compound, method, remark, effective work function [eV]
"largely disordered HfRu/a-ZrO2 interface, with 2 O/nm² at the interface", ML-r²SCAN, a learned potential made the glass; this method failed a lab check, 3.7
"crystalline Ni3Al/a-HfO2 interface, with 4.5 O/nm² at the interface", ML-r²SCAN, a learned potential made the glass; this method failed a lab check, 4.8
Ga3Pt/a-ZrO2 interface, ML-r²SCAN, a learned potential made the glass; this method failed a lab check, 3.9
largely disordered IrTi on amorphous Al2O3, ML-r²SCAN, a learned potential made the glass; this method failed a lab check, 4.1
crystalline AlMo/a-HfO2 interface, ML-r²SCAN, a learned potential made the glass; this method failed a lab check, 3.7
crystalline SiTa on amorphous HfO2, ML-r²SCAN, a learned potential made the glass; this method failed a lab check, 3.9
crystalline Zr3WN4 on amorphous HfO2 with 7 O/nm² between them, ML-r²SCAN, a learned potential made the glass; this method failed a lab check, 4.4
"crystalline CdNb/a-HfO2 interface, with 7 O/nm² at the interface", ML-r²SCAN, a learned potential made the glass; this method failed a lab check, 4.2
"crystalline HfWC2/a-ZrO2 interface, with 4.5 O/nm² at the interface", ML-r²SCAN, a learned potential made the glass; this method failed a lab check, 3.7
Ti3Re on amorphous HfO2, ML-r²SCAN, a learned potential made the glass; this method failed a lab check, 3.6
crystalline NiMoC2/a-ZrO2 interface, ML-r²SCAN, a learned potential made the glass; this method failed a lab check, 4.2
largely disordered Tc3Pb/a-Al2O3 interface, ML-r²SCAN, a learned potential made the glass; this method failed a lab check, 4.3
crystalline Mo3RuN4 on amorphous HfO2 with 2 O/nm² between them, ML-r²SCAN, a learned potential made the glass; this method failed a lab check, 4.6
Ca3Y on amorphous Al2O3, ML-r²SCAN, a learned potential made the glass; this method failed a lab check, 3.3
Sc3Si on amorphous ZrO2, ML-r²SCAN, a learned potential made the glass; this method failed a lab check, 3.6
"crystalline ZrAlN2/a-ZrO2 interface, with 7 O/nm² at the interface", ML-r²SCAN, a learned potential made the glass; this method failed a lab check, 4.7
largely disordered Re3Ca on amorphous SiO2, ML-r²SCAN, a learned potential made the glass; this method failed a lab check, 3.2
crystalline Nb3HfC4 on amorphous HfO2, ML-r²SCAN, a learned potential made the glass; this method failed a lab check, 4.1
In3W/a-HfO2 interface, ML-r²SCAN, a learned potential made the glass; this method failed a lab check, 4.0
largely disordered LuV on amorphous ZrO2, ML-r²SCAN, a learned potential made the glass; this method failed a lab check, 3.5
crystalline HfNbN2/a-SiO2 interface, ML-r²SCAN, a learned potential made the glass; this method failed a lab check, 4.7
"Zr3Os/a-HfO2 interface, with 2 O/nm² at the interface", ML-r²SCAN, a learned potential made the glass; this method failed a lab check, 3.5
largely disordered Cr3Zr/a-HfO2 interface, ML-r²SCAN, a learned potential made the glass; this method failed a lab check, 3.7
W3Ba/a-HfO2 interface, ML-r²SCAN, a learned potential made the glass; this method failed a lab check, 3.3